# Machine-learning estimates for materials that may not exist (not calculations)

[ML-r2SCAN+rVV10] amorphous silicon phosphorus scandium oxynitride (P/(Si+P+Sc) = 0.14, Sc/(Si+P+Sc) = 0.1, N/(N+O) = 0.33) (remark: a learned potential made the glass): energy of formation ΔEf = -2.3 eV per atom
[ML-r2SCAN+rVV10 with HSE06 band edges] cubic ThN(100) on top of orthorhombic InVO₄(011) (remark: this method failed a lab check): Schottky barrier height for electrons = 0.8 eV
[ML-r2SCAN meta-GGA] Li2Ge(SH)6 (P21/c) (remark: without LO-TO splitting): maximum zone-center phonon frequency (no LO-TO splitting) = 2658 cm-1
[ML-r2SCAN meta-GGA] RhAl₂Si₂(201̄) slab (C2/m): vacuum work function = 4.4 eV
[ML-r2SCAN with HSE06 band edges] BaSnTeSe (P4/nmm), interstitial Ba (remark: further charges may be stable): charge-state transition level (+1/0) referenced to the VBM = 0.9 eV
[ML-r2SCAN meta-GGA] PtAg₁₄Au (Amm2): E_form = 0.0 eV per atom
[ML-r2SCAN+rVV10] PbBi₂Po₄(011̄8) slab (R3̄m): surface energy γ = 0.4 J/m^2
[ML-r2SCAN+rVV10] AgZn₂ScS₄(100) slab (C2/m): surface energy γ = 0.5 J/m^2
[ML-r2SCAN meta-GGA] a-Al₂O₃ with a Ca₃Si metal gate (remark: a learned potential made the glass): work of separation W_sep without relaxation = 2.8 J/m^2
[ML-r2SCAN+rVV10 with HSE06 band edges] Al(111)/MgWO₄(010) interface: Schottky barrier height for electrons = 0.4 eV
[ML-r2SCAN with HSE06's shift] a-Ge₀.₃₃Te₀.₃₃Se₀.₂₃S₀.₁₁ (remark: a learned potential made the glass; this method failed a lab check): estimated optical band gap (Tauc) = 0.9 eV
[ML-r2SCAN meta-GGA] amorphous SiO₂–HfO₂ dielectric stack incorporating a layer of Al–P–O with cation fractions of 50% Al and 50% P (remark: a learned potential made the glass; this method failed a lab check; the HfO2 is largely crystalline): ΔVth = -0.10 V
[ML-r2SCAN meta-GGA] KY₂CuS₄(150) slab (Cmcm), from the bulk band edges: valence band maximum below the vacuum level = 4.5 eV
[an ML model of a learned potential] a-Mg₀.₅₇Al₀.₃Ti₀.₁₃O₁.₂₈: density = 3.1 g/cc
[ML-r2SCAN+rVV10] K3Sr2NpS6 (Pna21), Np and S on each other's sites, charge: 0: site-exchange energy for two neighboring atoms = 5.9 eV
[ML-r2SCAN+U] TmCrTeO₆ (P3̄1c), 300 K: monoisotopic lattice thermal conductivity = 13 W m-1 K-1
[ML-HSE06 hybrid DFT] Cu₂PaTe₃ (C2/m): estimated band gap = 1.2 eV
[ML-HSE06+SOC] In0.1875Al0.8125P/Al0.4375Ga0.5625As0.5P0.5 on GaAs(001) (remark: this method failed a lab check): VBO (In₀.₁₈₇₅Al₀.₈₁₂₅P relative to Al₀.₄₃₇₅Ga₀.₅₆₂₅As₀.₅P₀.₅) = -0.4 eV
[an ML model of a learned potential] a-Po₀.₄₅Bi₀.₂₅Te₀.₃: density = 5.8 g/cc
[ML-r2SCAN+rVV10] single-layer WSSe (Se side down) supported on Ca₂N: ideal work of separation (unrelaxed) = 1.1 J/m^2
[ML-r2SCAN meta-GGA] MoW on amorphous HfSiO4 (remark: a learned potential made the glass; this method failed a lab check): effective metal work function = 4.2 eV
[ML-r2SCAN meta-GGA] Y₂Hf₅Zr₃C₅N₅ (P2/c): estimated band gap = 0.0 eV
[ML-r2SCAN meta-GGA] Ca6Y3Zn3In2Sn (P4/mmm): estimated band gap = 0.0 eV
[ML-r2SCAN meta-GGA] C₁₆H₁₄O₆ (Pba2), neutral H vacancy defect, hydrogen-rich environment: defect formation enthalpy ΔHf = 2.0 eV